Machine-learning estimates, not calculations

Within surrogate r2SCAN+rVV10, YMg(111) on a SrSi₆N₈(010) substrate (remark: this method failed a lab check: work of separation) is found to have a work of separation of 2.31 J/m².
SrGa₂Te₄(010) on a MgAl₂Se₄(0001) substrate was studied in surrogate r2SCAN+rVV10, where its work of separation equals 0.23 J/m².
Within surrogate r2SCAN+rVV10, WN(10-10) on a MgAu(110) substrate is found to have a work of separation of 1.35 J/m².
Within surrogate r2SCAN+rVV10, AuSn₄(110) on a Cu(100) substrate is found to have a work of separation of 2.18 J/m².
Within surrogate r2SCAN+rVV10, Nb₄O₅(201) on a CaO₂(001) substrate (remark: this method failed a lab check: work of separation) is found to have a work of separation of 3.76 J/m².
Within surrogate r2SCAN+rVV10, YPt₂(110) on a NbPd₃(112) substrate is found to have a work of separation of 3.44 J/m².
Be(0001) on MgTiO₃(10−14) was studied in surrogate r2SCAN+rVV10 (remark: this method failed a lab check: a work of adhesion's change between two substrates), where its work of separation equals 1.07 J/m².
Within surrogate r2SCAN+rVV10, AlTi₄N₃(0001) on a GeSe(100) substrate (remark: this method failed a lab check: work of separation) is found to have a work of separation of 2.95 J/m².
Within surrogate r2SCAN+rVV10, CuGaS₂(110) on a MnTiO₃(10-14) substrate is found to have a work of separation of 0.92 J/m².
Y₂MoO₆(010) on a Sr₂B₂O₅(001) substrate was studied in surrogate r2SCAN+rVV10, where its work of separation equals 1.14 J/m².
AgMg(110) on BaO(110) was studied in surrogate r2SCAN+rVV10 (remark: this method failed a lab check: a work of adhesion's change between two substrates), where its work of separation equals 1.02 J/m².
Within surrogate r2SCAN+rVV10, CuAl₂(211) on a hexagonal La(0001) substrate is found to have a work of separation of 2.56 J/m².
P6/mmm YCu5(10-10) on Fm-3m Co2MnGe(100) was studied in surrogate r2SCAN+rVV10, where its work of separation equals 3.82 J/m².
P6/mmm AlB2(0001) on Pnma CaH2(011) was studied in surrogate r2SCAN+rVV10 (remark: this method failed a lab check: work of separation), where its work of separation equals 1.06 J/m².
K₃P(0001) on a Mg₂Sn(111) substrate was studied in surrogate r2SCAN+rVV10, where its work of separation equals 0.72 J/m².
Within surrogate r2SCAN+rVV10, NbB₂(11-20) on a Cr₂O₃(01-12) substrate (remark: this method failed a lab check: work of separation) is found to have a work of separation of 2.01 J/m².